* NiSi2(110) contact to BiOCl monolayer: ML-r2SCAN+rVV10 unrelaxed work of separation 0.27 J/m²
* junction between In0.5625Ga0.4375As0.5P0.5 and Al0.4375Ga0.5625As0.0625Sb0.9375, pseudomorphic on InP(001): ML-HSE06 + SOC (remark: this method failed a lab check) electron barrier from the first layer into the second 0.69 eV
* Ga-Fe-Pt compound Ga2FePt (I-4m2, No. 119): ML-r²SCAN bulk modulus 154 GPa
* Ru-Pd-Sn compound Ru2PdSn (Pnma, No. 62): ML-r²SCAN bulk modulus 204 GPa
* Ca-Mg-Al compound Ca3MgAl (Cmcm, No. 63): ML-r²SCAN plasma frequency 3.40 eV
* amorphous Ga54Hf46 oxide: ML-r2SCAN+rVV10 (remark: a learned potential made the glass) density 7.33 g/cm³
* cesium terbium mercury selenide CsTbHgSe3 (Cmcm, No. 63), neutral Se vacancy, selenium chemical potential at its upper limit: ML-r2SCAN+rVV10 defect formation energy 1.75 eV
* Mg4CdNi3I8O28 (P-1, No. 2): ML-r2SCAN+U bulk modulus 59 GPa
* barium platinum phosphide Ba2Pt8P (P-6m2, No. 187), (0001) slab: ML-RPBE adsorption energy of N by RPBE 0.11 eV
* ruthenium iridium boride Ru7IrB16 (Imm2, No. 44): ML-r²SCAN phonon-limited resistivity at 300 K 21.2 μΩ cm
* TiRe/CdSe(0001) interface: ML-r2SCAN with HSE06 band edges (remark: this method failed a lab check) electron barrier -0.50 eV
* Pt13Co3 (P4/mmm), (101) surface: ML-r²SCAN adsorption energy of N by r2SCAN 0.13 eV
* CsGaAs4 (Pnma): ML-r²SCAN hole mass 0.57 m_e
* melt-quenched amorphous Ni55B23N22: ML-r²SCAN (remark: a learned potential made the glass) density 6.80 g/cm³
* junction between ZnSSe (Se content 68.75%) and In0.25Al0.75As0.75P0.25, pseudomorphic on ZnSe0.9375Te0.0625(001): ML-HSE06 + SOC (remark: this method failed a lab check) electron barrier from the first layer into the second 0.14 eV
* melt-quenched amorphous Fe54As18B23C5: ML-r²SCAN (remark: a learned potential made the glass) density 6.69 g/cm³